Properties predicted by machine learning (not first-principles results):

- Ta2 Te6 V1 [C2/m, monoclinic]: ML-r2SCAN+rVV10 predicted VBM–CBM gap 0.00 eV